# A fitted model's guesses for real and hypothetical materials (not calculations)

formula  space group  case  theory  remark  result
CaAg(010) (Cmcm)/CaTa4O11(11-20) (P6322) contact  -  -  ML-r2SCAN+rVV10 with HSE06 band edges  this method failed a lab check  n-SBH 0.61 eV
rhombohedral Sb  #166  dilute Te dopant  ML-r2SCAN+rVV10  -  enthalpy of dissolution of the solute from its elemental form -0.04 eV
monoclinic C6N4  #14  -  ML-r2SCAN meta-GGA  -  predicted band-gap energy 2.92 eV
AlSb/InAlAs (In fraction 0.4375) heterostructure on AlP(001)  -  -  ML-HSE06 + SOC  this method failed a lab check  conduction band offset (second layer relative to the first layer) 0.31 eV
a-Hf0.43Al0.34Zr0.23O1.11N0.48  -  -  ML-r2SCAN+rVV10  a learned potential made the glass  ΔE_f -2.91 eV per atom
amorphous Al alloy (mass density 2.729 g cm⁻³)  -  -  ML-r2SCAN+rVV10  a learned potential made the glass  ΔE_f 0.14 eV per atom
amorphous Co58Hf18Mo15B9  -  -  ML-r2SCAN meta-GGA  a learned potential made the glass; the modulus is about 15% above a fully relaxed glass's  Young's modulus of elasticity 149 GPa
tetragonal TiIrCuZn  #119  (114)-oriented surface  ML-RPBE  -  *CO adsorption energy ΔE from RPBE -1.53 eV
a-HfSiO4 with a Cd3Os metal gate  -  -  ML-r2SCAN meta-GGA  a learned potential made the glass  work of adhesion W_ad for rigid separation 0.41 J/m²
ML PdSe2 supported on NbS2  -  -  ML-r2SCAN+rVV10  -  work of adhesion W_adh for rigid separation 0.33 J/m²
trigonal Y2Ag4SnAsPt  #164  -  ML-r2SCAN meta-GGA  -  heat of formation -0.58 eV per atom
MoNi4/Si(001) interface, with interfacial Mo  -  -  ML-r2SCAN with HSE06 band edges  this method failed a lab check  n-SBH 0.57 eV
a-Al12As35Te50Se3 (at.%)  -  -  ML-r2SCAN with HSE06's shift  a learned potential made the glass; this method failed a lab check  predicted Tauc optical gap 0.83 eV
Ti16N15  P4/mmm  -  ML-r2SCAN meta-GGA  -  predicted band-gap energy 0.00 eV
La2Co2Si  R-3m  -  ML-r2SCAN meta-GGA  -  plasma frequency ω_p 3.22 eV
La3Pb  Pm-3m  -  ML-r2SCAN+rVV10  -  predicted band-gap energy 0.00 eV
tetragonal Cu2AgAl2  #127  (100)-oriented surface  ML-RPBE  -  RPBE ΔE_ads(*H) -0.02 eV
rhombohedral La2Zn17  #166  -  ML-r2SCAN meta-GGA  -  resistivity ρ at 300 K 21.7 μΩ-cm
orthorhombic Mg2CdSeS2  #36  point defect H_i  an ML model of the study of a defect (r2SCAN+rVV10, against HSE06's band edges)  further charges may be stable  defect formation energy E_f (E_F at midgap, most favorable chemical potentials) 1.64 eV
orthorhombic SiSn3O8  #71  O vacancy migration, ion charge: -2, path: the easiest  ML-HSE06 on a learned potential's paths  -  activation energy for migration 1.22 eV
a-Y73H27 (at.%, mass density 2.102 g cm⁻³)  -  -  ML-r2SCAN+rVV10  a learned potential made the glass  Young's modulus of elasticity 49.0 GPa
a-ZrO2–Al2O3–Y2O3–SrO (41.6 mol% ZrO2, 18.1 mol% Al2O3, 16.1 mol% Y2O3, 24.2 mol% SrO)  -  -  ML-r2SCAN+rVV10  a learned potential made the glass  Young's modulus of elasticity 107 GPa
Na2Se(110) (Fm-3m) deposited on GeS(100) (Pnma)  -  -  ML-r2SCAN+rVV10  this method failed a lab check  work of separation (WoS) 0.41 J/m²
monoclinic Cs3Cu8Se6  #12  (100)-oriented surface  ML-r2SCAN meta-GGA  -  surface formation energy 0.23 J/m²
P63/mmc Ti2AlN(0001) on R-3 In6WO12(11-20)  -  -  ML-r2SCAN+rVV10 with HSE06 band edges  this method failed a lab check  n-SBH -0.05 eV
monoclinic K3Sc2Co3BiTe9  #6  at T = 300 K  ML-r2SCAN+rVV10  -  lattice thermal conductivity κ_l in the absence of isotopic disorder 0.79 W/(m·K)
amorphous SiTiOxNy (Si:Ti = 83:17, O:N = 72:28)  -  -  ML-r2SCAN meta-GGA  a learned potential made the glass  formation energy E_f -2.33 eV per atom
tetragonal Mg9Be13Cu2SiTe25  #82  -  ML-HSE06 hybrid DFT  -  predicted band-gap energy 1.52 eV
trigonal Sc4Bi3Se  #164  -  ML-DFT-LDA  -  bulk modulus 75 GPa
cubic Ba11Mn8HgO25  #199  at T = 300 K  ML-r2SCAN meta-GGA  -  lattice thermal conductivity κ_l in the absence of isotopic disorder 1.46 W/(m·K)
cubic Zn4O3Se  #215  Zn vacancy migration, ion charge: 2, path: the easiest  ML-HSE06 on a learned potential's paths  -  activation energy for migration 0.85 eV
tetragonal Nd2WO6  #142  -  ML-HSE06 hybrid DFT  -  clamped-ion dielectric permittivity ε(∞) 3.93